At the ML-r²SCAN+U level, CaMgScCrO₆ (space group #2) shows an elastic constant (C12) of 114 GPa.